Machine-learning estimates, not calculations

[surrogate HSE06] α-quartz SiO2, As on Si's site next to Ba on Si's site (remark: shallow levels aren't counted): charge transition level (+2/+1) below the conduction band minimum = 7.22 eV